Compound, Space group, System, Method, Remark, Trap level Et − Ev (+/0) [eV]
Zn2SnSiP4, I-4, In on Zn's site, ML-DFT-HSE06, further charges may be stable, 1.95
Li2ScIO6, R3, N on O's site, ML-DFT-HSE06, further charges may be stable, 1.60
orthorhombic InLuTe3, No. 36, Lu vacancy, ML-DFT-HSE06, further charges may be stable, 0.20
SO, P321, interstitial H, ML-r2SCAN with HSE06 band edges, further charges may be stable, 1.24
tetragonal LuSm4LaO9, No. 90, Zr incorporated on the Sm sublattice, ML-DFT-HSE06, further charges may be stable; 4f levels left out, 4.85
trigonal ZnBaO2, No. 152, Mn incorporated on the Zn sublattice, ML-r2SCAN with HSE06 band edges, further charges may be stable, 2.14
ZrW2O8, P213, F on O's site, ML-r2SCAN with HSE06 band edges, further charges may be stable, 4.01
Sr2GaAlSe5, Cmc21, Pr on Sr's site, ML-r2SCAN+rVV10 with HSE06 band edges, further charges may be stable; 4f levels left out, 2.25
orthorhombic Zn4CdTe4Se, No. 44, vanadium incorporated on the Zn sublattice, ML-DFT-HSE06, further charges may be stable, 0.69
monoclinic ZrS3, No. 11, Br incorporated on the S sublattice, ML-DFT-HSE06, further charges may be stable, 1.92
tetragonal Sn2RuMgNb2, No. 122, Bi incorporated on the Sn sublattice, ML-DFT-HSE06, further charges may be stable, 0.65
hexagonal BiAl3F12, No. 176, F vacancy, ML-DD-RSH-CAM, further charges may be stable, 8.05